Output of a DFT surrogate for known or invented materials

Task: estimate the ML-r²SCAN+rVV10 result for the (211) surface of (SeF3)(BF4) (Pnma).
Answer: ionization potential 9.46 eV

Task: estimate the ML-r²SCAN+rVV10 result for a (100)-oriented zircon-type YVO₄ surface.
Answer: ionization potential 7.61 eV

Task: estimate the ML-r²SCAN+rVV10 result for a (001)-oriented surface of tetragonal Sr₂YW₂O₈(AsO₄) (I4₁/a).
Answer: ionization potential 7.46 eV

Q: What does ML-r²SCAN+rVV10 give for a (10-1)-oriented monoclinic Rb₂ZrSnTe₄ surface (P2/c)?
A: The ionization potential is 3.75 eV.